Compound & Space group & Theory & Predicted band gap [eV] \\
\hline
Sc2Rh4FeBi3 & P-4m2 & ML-r2SCAN & 0.00 \\
monoclinic La$_{4}$B$_{4}$Cl$_{5}$ & C2/m, No. 12 & ML-r2SCAN & 0.00 \\
trigonal BaBiTeO$_{6}$ & P312, No. 149 & ML-r2SCAN & 0.00 \\
Mg4ScTa3Pt2 & P-3m1 & ML-optB86b-vdW & 0.00 \\
YIn3Se6 & P-1 & ML-r2SCAN+rVV10 & 1.14 \\
orthorhombic BaPdZn$_{3}$ & Pmma, No. 51 & ML-r2SCAN & 0.00 \\
Zn2CdSe3 & C2/m & ML-r2SCAN+rVV10 & 1.41 \\
hexagonal YF$_{3}$ & P6$_{3}$/mmc, No. 194 & ML-r2SCAN+rVV10 & 7.64 \\
monoclinic RbLiScCl$_{5}$ & C2/c, No. 15 & ML-r2SCAN+rVV10 & 4.18 \\
orthorhombic Co$_{3}$Pt$_{5}$ & Amm2, No. 38 & ML-r2SCAN & 0.00 \\
hexagonal Pu$_{16}$OsRu$_{7}$O$_{48}$ & P6$_{3}$mc, No. 186 & ML-r2SCAN & 0.00 \\
orthorhombic RbPuThTlO$_{4}$ & Pnc2, No. 30 & ML-r2SCAN+U & 0.69 \\
monoclinic NbGa$_{6}$NiSe$_{4}$S$_{2}$ & C2, No. 5 & ML-r2SCAN & 0.00 \\
monoclinic VAgHgSbO$_{6}$ & Pm, No. 6 & ML-r2SCAN & 0.92 \\
trigonal Y$_{3}$SeTe$_{2}$ & P-3m1, No. 164 & ML-r2SCAN & 0.00 \\
tetragonal Rh$_{2}$PdAl$_{3}$ & P4/mmm, No. 123 & ML-r2SCAN & 0.00 \\